Machine-learning estimates, not calculations

- η′-Cu6Sn5(110)/cubic YH2(111): surrogate r2SCAN+rVV10 work of separation 1.62 J m⁻²
- cubic ScSb(100)/cubic InAs(100): surrogate r2SCAN+rVV10 (remark: this method failed a lab check: work of separation) work of separation 1.23 J m⁻²
- tetragonal MnF2(100)/orthorhombic RbO(011): surrogate r2SCAN+rVV10 work of separation 0.38 J m⁻²
- P63/mmc Mg(0001) on P63/mmc Tl(10-11): surrogate r2SCAN+rVV10 work of separation 0.98 J m⁻²
- Fd-3m LaRu2(111) on I4/mcm Mo5Si3(110): surrogate r2SCAN+rVV10 work of separation 3.46 J m⁻²
- α-Pt2Si(100)/cubic YbHg(100): surrogate r2SCAN+rVV10 work of separation 3.36 J m⁻²
- cubic LaRu2(110)/B2 ErMg(110): surrogate r2SCAN+rVV10 work of separation 3.25 J m⁻²
- hexagonal ZrNi3(0001)/hexagonal Ti2GaC(0001): surrogate r2SCAN+rVV10 work of separation 4.56 J m⁻²
- Ir(111)/LaScO3(001) (orthorhombic perovskite type) interface: surrogate r2SCAN+rVV10 (remark: this method failed a lab check: a work of adhesion's change between two substrates) work of separation 1.54 J m⁻²
- P4/nmm ZrSiSe(001) on R-3m KSmS2(10-14): surrogate r2SCAN+rVV10 (remark: this method failed a lab check: work of separation) work of separation 0.31 J m⁻²
- Rh(111)/TaN-terminated Ta2N(−12−11) (ε-Fe2N type) interface: surrogate r2SCAN+rVV10 (remark: this method has passed no lab check, and failed one on pairs that react) work of separation 5.18 J m⁻²
- body-centered tetragonal In(101)/α-Mg3Sb2(01-11): surrogate r2SCAN+rVV10 (remark: this method failed a lab check: work of separation) work of separation 0.65 J m⁻²
- cubic AgBr(110)/rhombohedral BiFeO3(11-20): surrogate r2SCAN+rVV10 work of separation 1.02 J m⁻²
- cubic CoSi(111)/1T-PtTe2(0001): surrogate r2SCAN+rVV10 work of separation 1.73 J m⁻²
- body-centered tetragonal In(110)/trigonal GeO2(10-11): surrogate r2SCAN+rVV10 (remark: this method failed a lab check: work of separation) work of separation 1.54 J m⁻²
- tetragonal Ta2Si(211)/cubic YSb(100): surrogate r2SCAN+rVV10 work of separation 2.06 J m⁻²
- monoclinic HfSe3(001)/orthorhombic Sc2S3(001): surrogate r2SCAN+rVV10 work of separation 0.48 J m⁻²
- cubic MgAg(110)/tetragonal SnO2(110): surrogate r2SCAN+rVV10 (remark: this method failed a lab check: work of separation) work of separation 1.96 J m⁻²
- tetragonal Ba2HfS4(001)/cubic RbCaF3(100): surrogate r2SCAN+rVV10 work of separation 0.6 J m⁻²
- orthorhombic SiSe2(110)/orthorhombic Rb2PtS2(011): surrogate r2SCAN+rVV10 work of separation 0.26 J m⁻²
- cubic YP(100)/cubic ZnGa2O4(100): surrogate r2SCAN+rVV10 (remark: this method failed a lab check: work of separation) work of separation 1.89 J m⁻²
- rock-salt TbTe(100)/orthorhombic PtSi(100): surrogate r2SCAN+rVV10 work of separation 1.79 J m⁻²
- P-1 Ca2V2O7(001) on Fd-3m C(111): surrogate r2SCAN+rVV10 work of separation 1.78 J m⁻²
- P4/mmm FePd(001) on P63/mcm Sc5Ge3(0001): surrogate r2SCAN+rVV10 work of separation 3.28 J m⁻²
- fcc Au(100)/hexagonal perovskite Ba5Ta4O15(0001): surrogate r2SCAN+rVV10 (remark: this method failed a lab check: work of separation) work of separation 0.58 J m⁻²
- Al3Sc(111)/Si2N2O(010) (sinoite type) interface: surrogate r2SCAN+rVV10 (remark: this method failed its lab check) work of separation 2.08 J m⁻²
- F-43m GaAs(110) on Fm-3m KBr(110): surrogate r2SCAN+rVV10 work of separation 0.25 J m⁻²
- hexagonal Ti(0001)/cubic CoGa(111): surrogate r2SCAN+rVV10 work of separation 5.19 J m⁻²
- rhombohedral Bi(0001)/orthorhombic BaZnOS(110): surrogate r2SCAN+rVV10 (remark: this method failed a lab check: work of separation) work of separation 0.51 J m⁻²
- monoclinic Ni3Sn4(20-1)/B2 TiRe(110): surrogate r2SCAN+rVV10 work of separation 3.5 J m⁻²
- P4/mmm Ba2Nb5O9(001) on Pmna PdP2O6(010): surrogate r2SCAN+rVV10 (remark: this method failed a lab check: work of separation) work of separation 1.82 J m⁻²
- pyroxene-type BiGaO3(001)/hexagonal ZnO(10-10): surrogate r2SCAN+rVV10 work of separation 1.13 J m⁻²